Estimates for ideal, clean interfaces

ML-predicted r2SCAN+rVV10 gives Pd₃S(001)/CsHgF₃(110) (remark: this method failed a lab check: work of separation) a W_sep of 1.1 J/m2.